Task: estimate the ML-r2SCAN result for Ti12Cr2Co6Mo9Ru (P4/mmm).
Answer: ω_p 3.63 eV

Task: estimate the ML-r2SCAN with HSE06 band edges result for Ir_Zn in ZnCaSi2O6 (C2/c, no. 15) (remark: further charges may be stable).
Answer: transition level ε(+1/0) measured from the VBM 3.38 eV

Q: What does ML-r2SCAN0 give for Mg2Ge3O8 (P2_1/c, no. 14)?
A: The static k value is 8.5.

Q: What does ML-r2SCAN give for Sr2Ca2Y2Ag11Pd (Imm2)?
A: The ω_p is 3.71 eV.

Q: What does ML-r2SCAN give for the (110) surface of CoTa2O6 (P1)?
A: The E_vac − E_VBM is 6.33 eV.

Task: estimate the ML-r2SCAN+rVV10 result for Zn2CaSe3 (Imm2, no. 44).
Answer: mean κ_lat at 300 K with no phonon–isotope scattering (r2SCAN phonon BTE) 2.96 W/(m·K)

Q: What does ML-r2SCAN with hybrid band edges give for the GaAs/amorphous Ta0.9La0.1O2.4 interface (remark: a learned potential made the glass; this method failed a lab check)?
A: The conduction band offset (Ta0.9La0.1O2.4 relative to GaAs) is 1.24 eV.

Q: What does ML-HSE06+SOC give for the GaP/In0.6875Ga0.3125As0.5625P0.4375 heterojunction on GaP(001) (remark: this method failed a lab check)?
A: The conduction band offset (In0.6875Ga0.3125As0.5625P0.4375 relative to GaP) is -0.53 eV.